Calculated results with some random noise added

With approximate HSE06, we obtain for the nearest-neighbour configuration of a vacant N site and Sc on the Al sublattice in wurtzite AlN (P63mc) a binding energy (positive if they attract) (Sc_Al(0) + v_N(+1) → Sc_Al–v_N(+1)) of 0.59 eV.

With approximate HSE06, we obtain for the nearest-neighbour configuration of a vacancy left by a missing Si atom and the P_Si substitutional defect in β-Si3N4 (P63/m) (remark: P_Si–v_Si(-5) may not be converged; P_Si–v_Si can rearrange into a lower defect; v_Si(-4) may not be converged; v_Si can rearrange into a lower defect) a binding energy (attraction positive) for P_Si(-1) + v_Si(-4) → P_Si–v_Si(-5) of -0.11 eV.